Estimates for ideal, clean interfaces

Ta(100)/Ag₂O₃(010) stack by estimated r2SCAN+rVV10 (remark: this method failed a lab check: work of separation) -> work of separation W_sep 9.74 J/m²
Nb₃B₂(100)/cubic C(111) stack by estimated r2SCAN+rVV10 (remark: this method failed a lab check: work of separation) -> work of separation W_sep 5.21 J/m²
Ag(100)/Cs₂PbCl₆(100) stack by estimated r2SCAN+rVV10 (remark: this method failed a lab check: work of separation) -> work of separation W_sep 0.32 J/m²
Ti₂N(110) (anti-rutile structure)/Os(0001) interface by estimated r2SCAN+rVV10 (remark: this method has passed no lab check, and failed one on pairs that react) -> work of separation W_sep 4.16 J/m²
MoSi₂(001)/ZnSe(100) stack by estimated r2SCAN+rVV10 (remark: this method failed a lab check: work of separation) -> work of separation W_sep 0.94 J/m²
Hf₅Si₃(101̄1)/ScPt₃(110) stack by estimated r2SCAN+rVV10 -> work of separation W_sep 5 J/m²
Pm-3m SrMg(110) on Pm-3m HoTl(110) by estimated r2SCAN+rVV10 -> work of separation W_sep 1.46 J/m²
SrO(100)/Sb₂Te₃(0001) stack by estimated r2SCAN+rVV10 -> work of separation W_sep 0.39 J/m²
P63/mmc Ti3Al(0001) on C2/m MnPS3(001) by estimated r2SCAN+rVV10 (remark: this method failed a lab check: work of separation) -> work of separation W_sep 2.69 J/m²
tetragonal YSi₂(101)/Cu(110) stack by estimated r2SCAN+rVV10 -> work of separation W_sep 2.8 J/m²
TiAl-ended Ti₃AlN(001) (antiperovskite structure)/Pd(111) interface by estimated r2SCAN+rVV10 (remark: this method has passed no lab check, and failed one on pairs that react) -> work of separation W_sep 4.57 J/m²
AlSb(111)A/BaMg₂P₂(0001) stack by estimated r2SCAN+rVV10 -> work of separation W_sep 1.27 J/m²
I4/mmm Sr2TiO4(001) on Pm-3m SrMnO3(100) by estimated r2SCAN+rVV10 -> work of separation W_sep 2.97 J/m²
Pm-3m ScRh3(111) on Pm-3m CuAu3(111) by estimated r2SCAN+rVV10 -> work of separation W_sep 3.65 J/m²
TaNi₃(001)/Mg(101̄0) stack by estimated r2SCAN+rVV10 -> work of separation W_sep 3.05 J/m²
TmIn₃(110)/TaNi₃(010) stack by estimated r2SCAN+rVV10 -> work of separation W_sep 3.57 J/m²